Estimates, from a fitted model

For each compound: ML-estimated bulk modulus [GPa]; ML-estimated volume per atom V₀ [Å³]; ML-estimated formation energy [eV atom⁻¹]
LaCo3: 98, 16.00, -0.10
Ba2CoSe3: 39.2, 29.5, -1.6
CeSeO4: 86, 14.47, -2.3
Bi0.81Sb0.19: 34.5, 34.6, -0.01
YbW4Al8 (No. 139): 158, 16.17, -0.21
Zr0.4Hf0.6OTe: 46.3, 20.8, -2.3
LaTaTiWO8: 150, 12.53, -3.1
Dy3Y3SiO11: 161, 13.45, -3.8
Zr0.91Os0.09O2: 199, 11.39, -3.5
Zn2CuAs4O13: 66, 12.05, -1.5
K3ZnF5 (No. 140): 35.4, 16.43, -2.9
BaCuAsF: 63, 20.1, -1.9
Y6N5: 149, 15.74, -1.8
Y2W3O12: 45.3, 16.74, -2.8
Y0.6Er0.4PO4: 145, 12.02, -3.4
SnTl4Se4: 19.4, 29.8, -0.41
Fe0.15Pt0.85: 263, 14.73, -0.13
Dy2BaGa2S7: 55, 23.4, -1.8
Li7N2Cl: 44.9, 12.07, -0.77
Fe1.1Co0.9IrO4: 185, 10.78, -1.3
RuSe1.84S0.08: 154, 17.28, -0.57
ErCrSb3: 79, 23.6, -0.52
Cr5Cl8 (No. 12): 24.7, 21.7, -1.3
Li2Ti2Si12B3: 117, 13.53, -0.28